| Compound | Space group | Case | Method | Result |
|---|---|---|---|---|
| Si4Mo20P7Se | I4/mcm | (001) face | ML-RPBE | adsorption energy of C by RPBE 2.7 eV |
| Pd2P | Fm-3m | (100) face | ML-RPBE | adsorption energy of H by RPBE 0.0 eV |
| Bi2InCdBa | R-3m | (01-15) face | an ML model of the study of adsorption in HSE06+D4 (starting from r2SCAN+rVV10's structures) | adsorption energy of H by HSE06+D4 0.2 eV |
| Sc4YS5 | P-1 | (113) face | ML-r2SCAN meta-GGA | adsorption energy of H by r2SCAN -0.2 eV |
| Pt6RhMo2 | C2/m | (10-2) face | ML-RPBE | adsorption energy of H by RPBE -0.4 eV |
| Ti3AlN5 | Pbam | (110) face | ML-RPBE | adsorption energy of CO by RPBE -0.7 eV |
| Re2HfRh | Fm-3m | (110) face | ML-RPBE | adsorption energy of S by RPBE -2.7 eV |
| Co2Sc4Zr4Te5P3 | P6_3/mmc | (10-12) face | ML-RPBE | adsorption energy of CO by RPBE -1.7 eV |
| TaZr3O2 | R-3m | (0001) face | ML-RPBE | adsorption energy of H by RPBE -0.9 eV |
| Al10SiGe2C8 | P213 | (110) surface | ML-RPBE | adsorption energy of OH by RPBE -1.6 eV |
| GaIn3Zn2S8 | P-3m1 | (11-21) face | ML-RPBE | adsorption energy of O by RPBE 1.7 eV |
| TiTaAl | P-3 | (0001) surface | ML-r2SCAN meta-GGA | adsorption energy of H by r2SCAN -1.0 eV |